Source of all values: a machine-learned model estimating the named method's output, not calculations or measurements. Some random noise has been added.

When Ti substituting for Ga immediately neighbouring the Na interstitial in Ga2O3 is treated with ML-predicted HSE06, the pair dissociation energy (energy needed to split the neutral pair into isolated neutral defects) is 0.72 eV.
In the ML-predicted r2SCAN+rVV10 description of a film of Ta(110) on FeB-type TiB(101) with 13.0 atoms of B per square nanometre at the interface (remark: this method has passed no lab check, and failed one on pairs that react), the work of adhesion (energy per area to part the interface into relaxed surfaces, leaving the impurity where the energy is lower) is 5.0 J/m2.
Checked the ML-predicted HSE06 defect binding energy (pair and separate parts all uncharged, positive means bound) for InP (F-43m) with the Co interstitial sitting right next to the As_P substitutional defect and got 0.4 eV.
For the relaxed work of adhesion of In(101) bonded to sinoite-type Si2N2O(010) with an amount of Zr equivalent to 0.89 ML in between (remark: not checked against measurements), ML-predicted r2SCAN yields 2.6 J/m².
